| Crystal | Space group | Functional | Remark | Result |
|---|---|---|---|---|
| a-SiS (atomic ratio Si:S = 39:61) | - | ML-r2SCAN+rVV10 | a learned potential made the glass | modulus of elasticity 16 GPa |
| P-3m1 ZrS2(0001) on I-42d CuGaSe2(101), fit 2 | - | ML-r2SCAN+rVV10 with HSE06 band edges | - | ΔE<sub>v</sub> (ZrS<sub>2</sub> relative to CuGaSe<sub>2</sub>) -0.9 eV |
| NaSrSb | Pnma | ML-r2SCAN+rVV10 | - | direction-averaged phonon thermal conductivity of the isotopically pure crystal at 300 K from the Boltzmann transport equation with r2SCAN 2.2 W/(m·K) |
| CaZnPd<sub>2</sub>Ga<sub>4</sub> | R-3m, no. 166 | ML-r2SCAN meta-GGA | - | ħω_p 5.7 eV |
| Pb(001) on MgF2(100) (rutile structure) | - | ML-r2SCAN+rVV10 with HSE06 band edges | - | n-SBH 1.9 eV |
| TiC(100)/single-layer ZrSe<sub>2</sub> junction | - | ML-r2SCAN+rVV10 | - | rigid work of separation 0.5 J m⁻² |
| a-Si–K–P–Hf–O (23.6 at.% Si, 10.3 at.% K, 2.7 at.% P, 1.5 at.% Hf and 62 at.% O) | - | ML-r2SCAN+rVV10 | a learned potential made the glass | modulus of elasticity 42 GPa |
| CrPt9Ge2 | P4/mmm | ML-r2SCAN meta-GGA | - | ΔH<sub>f</sub> -0.3 eV per atom |